Estimated by a model fitted to DFT

{"compound": "c-Si", "system": "Bi_Si-Al_Si pair", "method": "ML-HSE06", "binding energy (positive if they attract) (between neutral defects) [eV]": 1.78}